Estimates, from a fitted model

For each compound: ML-estimated band gap [electronvolts]; ML-estimated formation enthalpy [eV per atom]
Li2Si6S13 = 3.8 -0.95
ZnBr0.5Cl1.5 = 5.7 -1.37
Cd3.8Mn0.2P2Cl3 = 2.2 -0.80
Pb0.02Ba0.98F2 = 9.2 -4.14
Y0.3Tl2.7TaS4 (space group I-43m) = 2.0 -0.85
BiAs3(PbO4)3 = 3.3 -1.43
La3CuSnSe7 (space group P63) = 1.8 -1.60
RbPbI1.29Br1.71 = 2.3 -1.24
AgGaSnSe4 = 1.6 -0.49
SnZr0.11Ti0.89S3 = 0.9 -1.10
CoBiO (space group Pbca) = 0.40 -0.70
ScAg(AsS3)2 = 1.7 -0.63
ZrVBrO4 = 2.4 -2.75
Co0.6Mg0.4TiO3 = 2.2 -2.82
K4As2O7 = 4.8 -1.94
CdGaAgS3 = 2.4 -0.68
Si0.08Sn0.92PHO4 = 4.3 -1.93
KEuSiSTe3 = 1.4 -1.13
FeSiSe3 = 1.4 -0.52
K2Hg3Ge2O8 (space group C2) = 3.0 -1.38
Rb2SnCl4Br2 (space group Fm-3m) = 3.5 -1.65
Na2Eu3GaSi2O11 = 3.5 -3.07
EuMgGe2O6 = 2.9 -2.57
RbHgBiSe3 (space group P21/c) = 1.4 -0.60
MnHfN2 = 1.6 -1.34
Al4ZnGa2SnAs8 = 1.6 -0.46
K2Al3CuSe6 = 2.6 -1.19
CdH4C2.1O0.9SBrN3 (space group Pbcn) = 4.0 -0.35
CsCa2DyIn2Te7 = 1.5 -1.19
SrYB2H11 = 5.1 -0.42
Ba4Sb3O8Br = 3.1 -2.38
Co2GeO5 = 2.3 -1.56